To the reader: each result here is what a machine-learned model estimates the named functional would give, not a calculation or measurement. Some random noise has been added.

System: Ag(111) in contact with B-ended TiB2(0001) (aluminium diboride structure) across an interface containing B at 0.71 monolayer coverage (remark: this method has passed no lab check, and failed one on pairs that react); functional: ML-r2SCAN+rVV10; relaxed interfacial work of separation: 2.4 J/m2.
Checked the ML-r2SCAN work of separation (relaxed separated slabs minus the joined interface, per unit area, with the impurity on its preferred side) for the Re(0001)/baddeleyite-type ZrO2(-111) boundary decorated with 8.3 H atoms per square nanometre (remark: not checked against measurements) and got 0.61 J/m².
Estimated relaxed adhesion energy (work per area to split the interface, minimized over which surface keeps the impurity) for an overlayer of Zn(0001) on V-ended A15-type V3Si(111) with an amount of B equivalent to 3/4 ML at the buried interface (remark: this method has passed no lab check, and failed one on pairs that react) (ML-r2SCAN+rVV10): 2.10 J/m².
According to ML-r2SCAN+rVV10, the relaxed work of separation for Pd(111) on polar orthorhombic hafnia-type ZrO2(110) with Mg at an areal density of 9.4 nm^-2 where the two meet (remark: this method failed a lab check: a work of adhesion's change between two substrates) equals 1.9 J/m2.
The ML-r2SCAN result for the relaxed work of separation of the Au(001)/ζ-Fe2N-type W2C(101) stack with P at a coverage of 0.80 ML between the layers (remark: not checked against measurements) is 1.0 J/m2.
